Surrogate-model predictions

Crystal	Symmetry	Case	Functional	Remark	Result
zinc-blende ZnS	F-43m	Zn monovacancy and one Si atom in place of a host Zn atom on neighbouring sites	estimated HSE06	-	fixed-charge binding energy for Si_Zn(+2) + v_Zn(-2) → Si_Zn–v_Zn(0) 1.92 eV
quartz (SiO2)	P3221	C at a site normally held by O and Zn occupying one Si site side by side	estimated HSE06	shallow levels aren't counted	transition level above valence band (+1/0) 3.46 eV
sphalerite-type CdTe	-	1NN complex of Cd on the Te sublattice with a single Ag atom replacing Cd	ML-HSE06	shallow levels aren't counted	location of ε(+1/-1) above the valence band edge 1.43 eV
anatase TiO2	I41/amd	nearest-neighbour configuration of one Mg atom in place of a host Ti atom and one Br atom in place of a host O atom	ML-predicted HSE06	-	binding energy of the complex formed via Br_O(+1) + Mg_Ti(0) → Br_O–Mg_Ti(+1) 0.99 eV
tetragonal SrTiO3	I4/mcm	one Cu atom in an interstitial position immediately neighbouring the Cd-on-Sr substitution	ML-predicted HSE06	-	binding energy (positive if they attract) (Cd_Sr(0) + Cu_i(+2) → Cd_Sr–Cu_i(+2)) 0.38 eV
beta-Si3N4	-	Sb on the Si site beside Nb substituting for Si	ML-estimated HSE06	-	binding energy (positive if they attract) (Fermi level at mid-gap) 0.01 eV
silicon	-	carbon at a silicon site next to an extra, interstitial cobalt atom	surrogate HSE06	-	binding energy (positive if they attract) (between neutral defects) 0.08 eV
hafnon, HfSiO4	-	nearest-neighbour pair of an interstitial O atom and a single Zr atom replacing Hf	surrogate HSE06	-	pair binding energy (Zr_Hf(0) + O_i(-2) → Zr_Hf–O_i(-2)) 0.15 eV
sapphire (Al2O3)	-	C_O-V_Al pair	ML-predicted HSE06	shallow levels aren't counted	-1/-3 transition level relative to the CBM (downward) 3.46 eV
GaAs	F-43m	vacancy-mediated Li diffusion, zinc-blende, on Ga's site, paired with a vacancy of Ga, charge -5	ML-estimated r2SCAN	-	migration barrier 1.77 eV
baddeleyite (ZrO2)	-	nearest-neighbor pair of a Ni interstitial and an O vacancy	ML-HSE06	shallow levels aren't counted	charge transition level (+1/0) below the conduction band minimum 1.35 eV
cuprite Cu2O	-	Sn_int in the 0 charge state	ML-estimated r2SCAN	-	diffusion barrier 0.47 eV
baddeleyite-type HfO2	-	Te at a site normally held by O directly beside substitutional Nb on the Hf site	estimated HSE06	-	energy gain upon Nb_Hf(+1) + Te_O(0) → Nb_Hf–Te_O(+1) 0.55 eV
zinc-blende GaSb	-	Li_i defect adjacent to a single I atom replacing Sb	estimated HSE06	-	binding energy of the complex formed via I_Sb(0) + Li_i(+1) + 2 e⁻ → I_Sb–Li_i(-1) 0.27 eV
wurtzite ZnO	-	Fe_Zn-S_O complex	estimated HSE06	-	equilibrium binding energy at the valence band's top -0.06 eV
WS2	-	interstitial Sr, q = +2, bulk 2H	ML-estimated HSE06	-	migration barrier 1.5 eV
beta-Ga2O3	C2/m	B_Ga-Be_Ga pair	estimated HSE06	shallow levels aren't counted	0/-1 ionization level above the VBM 1.37 eV
alpha-BeO	-	Ba on Be's site next to Si on O's site	ML-predicted HSE06	-	stabilization energy of the pair in Ba_Be(0) + Si_O(+4) → Ba_Be–Si_O(+4) 3.56 eV
Hf0.5Zr0.5O2 in hafnia's polar orthorhombic form, with Hf and Zr in alternate (001) planes	-	Mg atom occupying a Zr site next to an extra, interstitial Be atom	ML-predicted HSE06	-	binding energy (attraction positive) for Mg_Zr(-2) + Be_i(0) → Mg_Zr–Be_i(-2) 0.37 eV
wurtzite AlN	-	Be_Al-Mo_Al complex	ML-estimated HSE06	shallow levels aren't counted	ε(0/-1) − E_V 3.88 eV
bixbyite In2O3	Ia-3	In on O's site next to Re on In's site	surrogate HSE06	-	binding energy (positive if they attract) (In_O(+1) + Re_In(+2) → In_O–Re_In(+3)) 1.95 eV
orthorhombic Si2N2O	-	V_Si defect and one Li atom in place of a host Si atom side by side	ML-predicted HSE06	-	binding energy (positive if they attract) (Li_Si(-2) + v_Si(-1) → Li_Si–v_Si(-3)) 1.03 eV
wurtzite GaN	-	Li on the Ga sublattice as a nearest neighbour of substitutional La on the Ga site	ML-estimated HSE06	-	binding energy for La_Ga(0) + Li_Ga(-1) → La_Ga–Li_Ga(-1) 0.63 eV
zircon, ZrSiO4	-	N_O–V_O complex, q = 0	estimated r2SCAN	-	migration barrier 3.31 eV